Estimates, from a fitted model

# ML-estimated band-gap energy [eV]; ML-estimated Debye temperature θ_D [K]; ML-estimated linear thermal expansion coefficient [10⁻⁶ K⁻¹]
Cu3DyRb2Te4: 1.24 172 22.5
Be3O7Rb2Sm2: 5.39 405 12.2
K3Ta2As0.92P0.08S11: 2.22 203 27.7
Sm(InTe2)3: 0.67 168 14.6
CsGa0.7Tm0.3Se2 [I-42d]: 2.52 150 23.0
Na2Ga7P5Se3S9: 2.44 254 13.3
Lu0.3Yb0.7VSe4: 0.58 188 11.9
K0.1Cs0.9Cl: 7.97 165 46.5
As2CsO4: 3.89 192 26.5
Gd4GeS10Zn2: 2.71 292 11.1
N3PSr2: 3.39 424 10.6
La6Ge3B4O21: 5.32 476 7.9
AgTbO2 [Pnma]: 3.40 269 4.8
SrGe0.6Sn0.4O3: 4.01 553 9.5
K10Mg4O17Sn4: 3.89 386 15.7
SrMn0.5Re0.5H9: 2.99 350 23.4